Estimates, from a fitted model

# ML-estimated total thermal conductivity [W/(m K)]; ML-estimated bulk modulus K [GPa]; ML-estimated energy of formation [eV/atom]; ML-estimated Young's modulus [gigapascals]; ML-estimated highest phonon frequency [cm⁻¹]
YbV$_2$SmO$_8$ (ytterbium vanadium samarium oxide) = 4.43, 130, -3.16, 140, 920
GaPdO (gallium palladium oxide) = 16.7, 140, -1.28, 130, 520
CrAsH$_9$C$_2$Cl$_2$O$_4$ = 1.36, 17, -0.85, 24, 3100
Al$_{0.28}$Ga$_{0.72}$N (aluminum gallium nitride) = 34.3, 200, -0.99, 290, 750
Gd$_{0.98}$Sc$_{0.02}$VO$_4$ (gadolinium scandium vanadium oxide) = 8.0, 130, -3.16, 130, 880
Ca$_{0.76}$Pr$_{0.24}$Ru$_2$As$_2$ (calcium praseodymium ruthenium arsenide) = 11.1, 90, -0.69, 150, 300
Ce$_3$Ho$_3$V$_2$Se$_6$O$_8$ = 1.29, 90, -2.81, 90, 610
Ta2TeS6 = 2.71, 46, -0.81, 60, 420
Gd$_{0.63}$Yb$_{0.1}$Er$_{0.02}$Sc$_{0.25}$V$_{0.94}$Cr$_{0.06}$O$_4$ = 4.57, 130, -3.09, 120, 930
Sc1.44Ga1.56O4 = 9.5, 190, -3.07, 220, 700
RbDy(CrO$_4$)$_2$ = 2.68, 44, -2.33, 50, 980
NaAg5S3 = 0.305, 49, -0.33, 37, 290
Li$_2$Ti$_5$Co$_2$Pt$_2$O$_{15}$ = 2.18, 150, -2.43, 170, 740
La$_2$Mo intermetallic = 3.95, 45, 0.07, 48, 180
CdPd$_5$S (cadmium palladium sulfide) = 29.1, 140, -0.32, 130, 280
Cu3NbS3.76Se0.24 = 3.37, 44, -0.71, 63, 430